Surrogate-model predictions

crystal & theory & remark & result \\
\hline
Sr3BiN(100) (Pm-3m) covered by niobium(100) (Im-3m) & estimated r2SCAN+rVV10 & this method failed a lab check: work of separation & ideal work of separation (W_sep) 1.6 J/m2 \\
aluminum niobate (001) (C2/m) covered by molybdenum trioxide (100) (Pnma) & estimated r2SCAN+rVV10 & - & ideal work of separation (W_sep) 0.3 J/m2 \\
Ba4Sb2O(001) (I4/mmm) covered by SrN2O6(100) (Pa-3) & estimated r2SCAN+rVV10 & - & ideal work of separation (W_sep) 0.4 J/m2 \\
magnesium fluoride (100) (P42/mnm) covered by samarium(0001) (P63/mmc) & estimated r2SCAN+rVV10 & this method failed a lab check: work of separation & ideal work of separation (W_sep) 0.7 J/m2 \\
tungsten disilicide (001) (I4/mmm) covered by diplatinum silicide (100) (I4/mmm) & estimated r2SCAN+rVV10 & - & ideal work of separation (W_sep) 3.1 J/m2 \\
calcium oxide (100) (Fm-3m) covered by LaMg(110) (Pm-3m) & estimated r2SCAN+rVV10 & this method failed a lab check: work of separation & ideal work of separation (W_sep) 0.8 J/m2 \\
Fm-3m La(111) on Pnma Sr2Si(010) & estimated r2SCAN+rVV10 & this method failed a lab check: work of separation & ideal work of separation (W_sep) 1.4 J/m2 \\
P63/m Nb3Se4(10-10) on P6/mmm NbAu2(10-11) & estimated r2SCAN+rVV10 & - & ideal work of separation (W_sep) 1.8 J/m2 \\
R-3c Ga2O3(0001) on R-3c IrF3(0001) & estimated r2SCAN+rVV10 & - & ideal work of separation (W_sep) 2.7 J/m2 \\
Cu2SnTe3(010) (Imm2) covered by PdCoO2(01-12) (R-3m) & estimated r2SCAN+rVV10 & - & ideal work of separation (W_sep) 1.1 J/m2 \\
Co2MnGa(111) (Fm-3m) covered by dimolybdenum carbide (101) (Pbcn) & estimated r2SCAN+rVV10 & - & ideal work of separation (W_sep) 4.8 J/m2 \\
titanium digermanide (111) (Fddd) covered by hafnium(0001) (P63/mmc) & estimated r2SCAN+rVV10 & - & ideal work of separation (W_sep) 3.4 J/m2 \\
copper aluminum oxide (01-12) (R-3m) covered by boron nitride (100) (F-43m) & estimated r2SCAN+rVV10 & - & ideal work of separation (W_sep) 1.4 J/m2 \\
Fm-3m TbAs(100) on Cmcm ZrSi2(001) & estimated r2SCAN+rVV10 & - & ideal work of separation (W_sep) 1.4 J/m2 \\
lead iodide (0001) (P63mc) [4H polytype] covered by zinc sulfide (100) (F-43m) & estimated r2SCAN+rVV10 & - & ideal work of separation (W_sep) 0.2 J/m2 \\
gadolinium niobate (010) (C2/c) covered by zirconia(110) (Fm-3m) & estimated r2SCAN+rVV10 & - & ideal work of separation (W_sep) 1.3 J/m2 \\
titanium(10-10) (P63/mmc) covered by molybdenum phosphide (0001) (P-6m2) & estimated r2SCAN+rVV10 & - & ideal work of separation (W_sep) 5.2 J/m2 \\
I-4 Ni3P(110) on Fm-3m BaF2(111) & estimated r2SCAN+rVV10 & this method failed a lab check: work of separation & ideal work of separation (W_sep) 0.5 J/m2 \\
LiTl(100) (Pm-3m) covered by diiridium phosphide (110) (Fm-3m) & estimated r2SCAN+rVV10 & - & ideal work of separation (W_sep) 2.5 J/m2 \\
PdCu3(110) (Pm-3m) covered by Ba3SnO(110) (Pm-3m) & estimated r2SCAN+rVV10 & - & ideal work of separation (W_sep) 1.6 J/m2 \\
cesium hexachlorostannate (100) (Fm-3m) covered by titanium trialuminide (112) (I4/mmm) & estimated r2SCAN+rVV10 & this method failed a lab check: work of separation & ideal work of separation (W_sep) 0.3 J/m2 \\
tantalum(110) bonded to niobium disilicide (11−21) (C40 structure) & estimated r2SCAN+rVV10 & this method has passed no lab check, and failed one on pairs that react & separation work 4.4 J/m2 \\
P63/mmc LiNbO2(0001) on R-3c Ga2O3(0001) & estimated r2SCAN+rVV10 & - & ideal work of separation (W_sep) 2 J/m2 \\
RuGe(110) (P213) covered by VIr3(110) (Pm-3m) & estimated r2SCAN+rVV10 & this method failed a lab check: work of separation & ideal work of separation (W_sep) 4.4 J/m2 \\